Estimates, from a fitted model

For each compound: ML-estimated ε_0; ML-estimated band gap E_g [eV]; ML-estimated Debye θ [K]; ML-estimated coefficient of thermal expansion [10⁻⁶/K]
Ca2CrO4, 18.8 1.1 530 12.0
Ca4NdAl3O10, 12.8 6.2 550 8.4
Sr$_2$NdPO$_6$, 15.2 5.7 440 10.4
C$_3$Se$_2$Br$_{20}$, 5.4 2.7 110 37.7
Nd$_4$Mn$_3$O$_8$, 21.5 1.9 370 10.9
TbVS$_4$, 12.2 1.5 270 10.2
O$_{0.4}$S$_{0.6}$, 4.64 3.0 200 29.6
Mg$_8$Br$_3$O$_{10}$, 7.4 5.1 490 17.3